compound, space group, system, functional, remark, formation energy with Fermi level in mid gap [eV]
Mg2Zn2SiGe3P8, "I-4, no. 82", "Si_Ge center, in the growth limit that most favours this defect", ML-r2SCAN with HSE06 band edges, further charges may be stable, 0.02